Compound; Symmetry; Functional; ρ(300 K) [μΩ-cm]
Mg2CrFe; Fm-3m; ML-DFT (PBEsol); 38
Sc4Ta2InB8C2; I-4c2, #120; ML-DFT (PBEsol); 19
V6Mn5Ge; Immm; ML-DFT (r2SCAN); 24
Li5Ca4MgIn3Ga; R-3m, #166; ML-PBEsol + spin-orbit coupling; 33
Zr3W2Bi; Fd-3m; ML-DFT (r2SCAN); 95
Zr6AlFePd4; Pm-3m, #221; ML-DFT (PBEsol); 66
DyY3; Fm-3m, #225; ML-DFT (r2SCAN); 68
Th2AlSi2; R-3m; ML-DFT (r2SCAN); 31
WPt; Pmma, #51; ML-PBEsol + spin-orbit coupling; 21
LaGaP; I41md, #109; ML-PBEsol + spin-orbit coupling; 58
Y5Mo4S; P4/nmm; ML-DFT (PBEsol); 67
Lu2ZnTe; R-3m, #166; ML-DFT (r2SCAN); 43
Au5AgSi; P4/mmm, #123; ML-DFT (r2SCAN); 9
LuTaGa; P-6m2, #187; ML-DFT (PBEsol); 35
Li2HfPt2Zn; P4/mmm, #123; ML-DFT (r2SCAN); 13
FeIr3; I-43m, #217; ML-DFT (PBEsol); 43
HfN; P-6m2; ML-DFT (PBEsol); 31
BiEuNi2H6; Fm-3m, #225; ML-DFT (PBEsol); 13
LiSmNa2; P4/nmm; ML-DFT (r2SCAN); 30
Hf5ZrC6; C2/m, #12; ML-DFT (r2SCAN); 14
Zr4GeN3; R-3m; ML-DFT (r2SCAN); 40
Y2C3Sb; P-1, #2; ML-DFT (r2SCAN); 42
Ni4SeS7; Pa-3, #205; ML-DFT (PBEsol); 68
CuCa; P4/mmm, #123; ML-DFT (PBEsol); 8
InCu2Ni7Ag21; I4/mmm, #139; ML-DFT (r2SCAN); 5
Rb6Y9Ni10Ir15; P4/mnc; ML-DFT (r2SCAN); 54
Ta4Al4CuRh7; Imm2, #44; ML-PBEsol + spin-orbit coupling; 55
ZrMn3Mo2NO; P-6, #174; ML-DFT (r2SCAN); 90
Ti3Mn3Al4Ge4; Immm, #71; ML-DFT (r2SCAN); 79
CoNb4Te4; Pbam; ML-PBEsol + spin-orbit coupling; 156
NaCoSi; P4/nmm, #129; ML-DFT (PBEsol); 18
ZrPtGe2; P1, #1; ML-PBEsol + spin-orbit coupling; 65